Surrogate-model predictions for materials that may not exist (not first-principles results):

We ran ML-r2SCANh on Mg8Hg7PbSi16Ge32 in I-4 and found that its predicted SOC-corrected band gap is 0.7 eV.
When hexagonal SrIr2Al in P63/mmc is calculated with ML-DFT (r2SCAN), the solar absorptivity of the opaque material is 44 %.